A fitted model's guesses for real and hypothetical materials

| Crystal | Symmetry | Functional | Valence spin splitting coefficient α [eV Å] |
|---|---|---|---|
| LaMg3Bi3 | R-3 | ML-r²SCAN+SOC | 0.0000 |